Calculated results with some random noise added

La2O3, diffusing Al interstitials with charge +1, hexagonal by approximate r2SCAN (remark: The lowest form's or the saddle's largest moves, in the smaller cell and then in HSE06, add up to over 0.8 Å, so HSE06's value is less sure) -> migration energy (within the (0 0 1) plane) 1.29 eV
MoS2 (space group P63/mmc), Ti migration by the interstitial mechanism, bulk 2H, charge +2, unpaired electrons: 2 by approximate HSE06 (remark: r2SCAN's barrier changed by -0.16 eV from the smaller supercell to the larger, so it may not be converged in the cell's size) -> migration barrier (within the (0 0 1) plane) 0.95 eV
In0.5Ga0.5As, with In and Ga in alternate (001) planes (the real alloy is mostly random), Sn interstitial, q = +2 by approximate HSE06 (remark: In r2SCAN a form with the displaced host atom further from the guest, or the host further rearranged, lies up to 0.1 eV below the lowest compact form) -> energy barrier for diffusion (excluding formation) (within the (0 0 1) plane) 1.32 eV
GeO2 (space group P3121), mobile interstitial Ar in the 0 charge state, α-quartz by approximate HSE06 -> diffusion barrier (along [0 0 1]) 0.23 eV